# Learned estimates of DFT results for possibly hypothetical materials (not calculations)

We ran ML-r2SCAN with spin–orbit coupling on Cs3Y2ScSe2S4 (I-4) and found that its spin splitting of the valence band is 0.06 meV.